Machine-learning estimates, not calculations

| Compound | Space group | System | Method | Result |
|---|---|---|---|---|
| rutile GeO2 | - | interstitial Ga in charge state +3 | ML-estimated r2SCAN | kinetic barrier to long-range diffusion 0.32 eV |
| BN | P63/mmc | Pd migration by the interstitial mechanism, hexagonal, charge +2 | surrogate r2SCAN | migration energy 0.42 eV |